# Values estimated by a neural network for possibly hypothetical materials

Q: What does ML-r2SCAN meta-GGA give for tetragonal scandium ruthenium sulfide (Sc<sub>2</sub>RuS) [P4/mmm]?
A: The imaginary part of the interband dielectric function at 0.75 eV is 23.

Q: What does ML-r²SCAN+U give for orthorhombic sodium cobalt palladium oxide (NaCoPdO<sub>4</sub>) [Imma]?
A: The net magnetization is 0.00 μB/atom.

Q: What does ML-r²SCAN+rVV10 and r²SCAN give for orthorhombic Al<sub>2</sub>Se<sub>2</sub>S [Imm2]?
A: The electron-polaron mass m<sub>pol</sub> is 0.5 m₀.

Q: What does ML-r2SCAN meta-GGA give for trigonal Mg<sub>3</sub>Ag<sub>3</sub>SbAs<sub>2</sub> [P-3]?
A: The universal anisotropy index A^U is 0.22.

Task: estimate the ML-r2SCAN meta-GGA result for orthorhombic ytterbium aluminum oxide (YbAlO<sub>4</sub>) [Cmmm].
Answer: bulk modulus (K) 198 GPa

Q: What does ML-r2SCAN meta-GGA give for cubic copper cobalt selenide (CuCo<sub>5</sub>Se<sub>8</sub>) [F-43m] (remark: probably metallic, and in good metals electrons carry most of the heat)?
A: The minimum lattice thermal conductivity κ<sub>min</sub> is 0.82 W/(m K).

Task: estimate the ML-r2SCAN meta-GGA result for orthorhombic Mn<sub>2</sub>CuRh<sub>12</sub>Au intermetallic [Cmmm].
Answer: largest principal plasma frequency 4.3 eV

Q: What does ML-r2SCAN meta-GGA give for the (001) surface of monoclinic yttrium strontium telluride (Y<sub>2</sub>SrTe<sub>4</sub>) [C2/m]?
A: The isotropic surface stress f (tensile positive) is 0.2 N/m.

Q: What does ML-r2SCAN meta-GGA give for triclinic Ag<sub>8</sub>Al<sub>6</sub>RhHfF<sub>32</sub> [P-1]?
A: The stiffness coefficient c<sub>13</sub> is 49 GPa.

Q: What does ML-r2SCAN meta-GGA give for monoclinic Li<sub>2</sub>YCr<sub>2</sub>AgSe<sub>6</sub> [C2/m]?
A: The spacing between the uppermost valence band and the next one of like spin is 0.09 eV.

Task: estimate the ML-r²SCAN+rVV10 and r²SCAN result for trigonal Fr<sub>2</sub>Rb<sub>2</sub>Au<sub>3</sub>BrCl<sub>6</sub> [P-3].
Answer: mean LO phonon frequency ω<sub>LO</sub> 12 meV

Q: What does ML-HSE06 hybrid DFT give for orthorhombic barium copper niobium telluride (BaCuNbTe<sub>3</sub>) [Cmcm]?
A: The electronic contribution to the polarizability is 31 Å³ per formula unit.